Machine-learning estimates, not calculations

crystal & space group & case & method & result \\
\hline
4H-silicon carbide & - & silicon monovacancy paired with a platinum-on-silicon substitution & ML-estimated HSE06 & binding energy of the complex (energy cost of separating the pair) for Pt(Si)× + V(Si)× ⇌ (Pt(Si)-V(Si))× 1.04 eV \\
InGaZnO4 (IGZO) & No. 10 & zirconium-on-zinc substitution paired with a strontium-on-indium substitution, ordered mixed crystal & estimated HSE06 & binding energy of the complex (energy cost of separating the pair) for neutral pair from neutral constituents 3.2 eV \\
monoclinic HfO2 & P21/c & F on O's site next to interstitial Cu & ML-HSE06 & binding energy of the complex (energy cost of separating the pair) for F(O)• + Cu(i)′ ⇌ (F(O)-Cu(i))× 0.63 eV \\
hexagonal gallium nitride & - & zirconium-on-gallium substitution paired with a tin-on-gallium substitution & ML-estimated HSE06 & binding energy of the complex (energy cost of separating the pair) for n-type limit, E_F = E_c -0.28 eV \\
low quartz (silica) & - & antimony-on-silicon substitution paired with a magnesium-on-silicon substitution & ML-estimated HSE06 & binding energy of the complex (energy cost of separating the pair) for Mg(Si)′′ + Sb(Si)• ⇌ (Mg(Si)-Sb(Si))′ 2.34 eV \\
β-gallium oxide & No. 12 & scandium-on-gallium substitution paired with a calcium-on-gallium substitution & surrogate HSE06 & binding energy of the complex (energy cost of separating the pair) for Ca(Ga)× + Sc(Ga)× ⇌ (Ca(Ga)-Sc(Ga))× 0.1 eV \\
zinc blende indium phosphide & - & beryllium at an interstitial site paired with a gallium-on-phosphorus substitution & ML-HSE06 & binding energy of the complex (energy cost of separating the pair) for Ga(P)′ + Be(i)•• ⇌ (Ga(P)-Be(i))• 1.21 eV \\
hafnon (hafnium silicate) & - & beryllium-on-hafnium substitution paired with a boron-on-silicon substitution & ML-estimated HSE06 & binding energy of the complex (energy cost of separating the pair) for B(Si)× + Be(Hf)× ⇌ (B(Si)-Be(Hf))× 1.51 eV \\
BN & F-43m & Sr on B's site next to interstitial H & ML-HSE06 & binding energy of the complex (energy cost of separating the pair) for Sr(B)× + H(i)• ⇌ (Sr(B)-H(i))• 1.92 eV \\
ceria (CeO2) & - & titanium-on-cerium substitution paired with a magnesium-on-cerium substitution & surrogate HSE06 & binding energy of the complex (energy cost of separating the pair) for Mg(Ce)′′ + Ti(Ce)′ ⇌ (Mg(Ce)-Ti(Ce))′′′ 0.08 eV \\
wurtzite BeO & P63mc & N on O's site next to interstitial Li & estimated HSE06 & binding energy of the complex (energy cost of separating the pair) for N(O)• + Li(i)• ⇌ (N(O)-Li(i))•• -0.75 eV \\
HfZrO4 & Pc & Ca on Hf's site next to Lu on Hf's site, an ordered alloy & ML-estimated HSE06 & binding energy of the complex (energy cost of separating the pair) for neutral pair from neutral constituents 0.7 eV \\
alpha-quartz germanium dioxide & No. 152 & zinc-on-germanium substitution paired with a phosphorus-on-germanium substitution & ML-predicted HSE06 & binding energy of the complex (energy cost of separating the pair) for neutral pair from neutral constituents 4.79 eV \\
zinc blende gallium arsenide & No. 216 & lanthanum-on-gallium substitution paired with a fluorine-on-arsenic substitution & ML-HSE06 & binding energy of the complex (energy cost of separating the pair) for neutral pair from neutral constituents 1.33 eV \\
A-type lanthanum oxide & - & scandium-on-lanthanum substitution paired with a germanium-on-lanthanum substitution & ML-estimated HSE06 & binding energy of the complex (energy cost of separating the pair) for E_F = E_v + E_g/2 0.32 eV \\
2H-molybdenum disulfide & - & sulfur monovacancy paired with a hafnium-on-molybdenum substitution & estimated HSE06 & binding energy of the complex (energy cost of separating the pair) for Hf(Mo)× + V(S)× ⇌ (Hf(Mo)-V(S))× 0.39 eV \\
wurtzite AlN & P63mc & Fe on Al's site next to interstitial vanadium (V, which isn't a vacancy) & ML-HSE06 & binding energy of the complex (energy cost of separating the pair) for n-type limit, E_F = E_c 0.96 eV \\
2H-tungsten diselenide & - & cobalt at an interstitial site paired with a hafnium-on-tungsten substitution & surrogate HSE06 & binding energy of the complex (energy cost of separating the pair) for Hf(W)′ + Co(i)• ⇌ (Hf(W)-Co(i))× 0.68 eV \\
β-silicon nitride & - & phosphorus-on-nitrogen substitution paired with a carbon-on-silicon substitution & ML-predicted HSE06 & binding energy of the complex (energy cost of separating the pair) for C(Si)′′ + P(N)× ⇌ (C(Si)-P(N))′′ 2.49 eV \\
diamond-cubic germanium & - & iron at an interstitial site paired with a single vacancy & estimated HSE06 & binding energy of the complex (energy cost of separating the pair) for neutral pair from neutral constituents 1.96 eV \\
diamond cubic Si & Fd-3m & Zn on Si's site next to interstitial Mn & ML-predicted HSE06 & binding energy of the complex (energy cost of separating the pair) for E_F = E_v + E_g/2 2.01 eV \\
wurtzite zinc oxide & No. 186 & chlorine at an interstitial site paired with a germanium-on-zinc substitution & estimated HSE06 & binding energy of the complex (energy cost of separating the pair) for Ge(Zn)× + Cl(i)• ⇌ (Ge(Zn)-Cl(i))• 0.5 eV \\
tetragonal SrTiO3 & I4/mcm & F on O's site next to K on Ti's site & ML-HSE06 & binding energy of the complex (energy cost of separating the pair) for Fermi level at the host's own trapped hole's level 0.42 eV \\
alpha-alumina & No. 167 & tin-on-aluminum substitution paired with a lithium-on-aluminum substitution & ML-HSE06 & binding energy of the complex (energy cost of separating the pair) for neutral pair from neutral constituents 5.56 eV \\
rhombohedral perovskite lanthanum aluminate & - & magnesium-on-aluminum substitution paired with a lithium-on-aluminum substitution & ML-estimated HSE06 & binding energy of the complex (energy cost of separating the pair) for Li(Al)• + Mg(Al)× ⇌ (Li(Al)-Mg(Al))• 0.58 eV \\
monoclinic zirconia & No. 14 & vanadium at an interstitial site paired with a titanium-on-zirconium substitution & ML-predicted HSE06 & binding energy of the complex (energy cost of separating the pair) for Ti(Zr)× + vanadium(i)• ⇌ (Ti(Zr)-vanadium(i))• 0.63 eV \\
rutile SnO2 & P42/mnm & C on O's site next to Ca on Sn's site & ML-estimated HSE06 & binding energy of the complex (energy cost of separating the pair) for C(O)•••••• + Ca(Sn)′′ ⇌ (C(O)-Ca(Sn))•••• 5.22 eV \\
CaF2 & Fm-3m & Re on Ca's site next to Sn on Ca's site & estimated HSE06 & binding energy of the complex (energy cost of separating the pair) for Re(Ca)× + Sn(Ca)× ⇌ (Re(Ca)-Sn(Ca))× 0.85 eV \\
C & Fd-3m & Be on C's site next to Sc on C's site & surrogate HSE06 & binding energy of the complex (energy cost of separating the pair) for p-type limit, E_F = E_v 5.64 eV \\
tetragonal tin monoxide & - & nitrogen-on-oxygen substitution paired with an iodine-on-oxygen substitution & estimated HSE06 & binding energy of the complex (energy cost of separating the pair) for I(O)• + N(O)′ ⇌ (I(O)-N(O))× 0.42 eV \\
zinc-blende SiGe & F-43m & interstitial Cr next to interstitial F, an ordered alloy & surrogate HSE06 & binding energy of the complex (energy cost of separating the pair) for neutral pair from neutral constituents 1.55 eV \\
rutile TiO2 & P42/mnm & Al on Ti's site next to B on Ti's site & estimated HSE06 & binding energy of the complex (energy cost of separating the pair) for neutral pair from neutral constituents 0.71 eV \\